PrPt4B (P6/mmm), (0001) surface / ML-DFT-r2SCAN / Cl adsorption energy (r2SCAN) -2.0 eV